Properties predicted by machine learning for possibly hypothetical materials (not first-principles results)

When P63/mmc Os(0001) on Immm Na2PtO2(011) is calculated with ML-r²SCAN+rVV10 with HSE06 band edges (remark: this method failed a lab check), the Φ_Bn is 2.5 eV.